{"compound": "V5In3Fe9O30", "space_group": "No. 9", "method": "ML-hybrid DFT (HSE06)", "estimated band gap [eV]": 2.38}
{"compound": "Ca4C3S", "space_group": "No. 160", "method": "ML-hybrid DFT (HSE06)", "estimated band gap [eV]": 0.00}
{"compound": "Rh13H23ClO", "space_group": "No. 4", "method": "ML-hybrid DFT (HSE06)", "estimated band gap [eV]": 0.00}
{"compound": "NbReTe", "space_group": "No. 216", "method": "ML-hybrid DFT (HSE06)", "estimated band gap [eV]": 0.18}